1. B-terminated Mo2B(001) with an In(101) overlayer: ML-r²SCAN+rVV10 (remark: this method failed a lab check) interface separation energy 1.98 J/m²
2. BaSc3Se6 (131) [No. 12]: ML-r²SCAN γ_surf 0.36 J/m²